Predictions of a model fitted to DFT for possibly hypothetical materials (not simulated directly)

ML-r2SCAN run on glassy Cu17Mo23Ni60 (remark: a learned potential made the glass) finished: density = 9.5 g/cm^3
ML-r²SCAN+rVV10 run on C9H15BN8 [P-1] finished: E_f = -0.1 eV atom⁻¹
ML-r2SCAN run on tetragonal InP3N6 [I-42d, no. 122] finished: high-frequency dielectric constant ε_∞ (r2SCAN) = 4.7
ML-r2SCAN run on tetragonal MgHfGa6(111) surface [P4/mmm, no. 123] finished: WF = 4.1 eV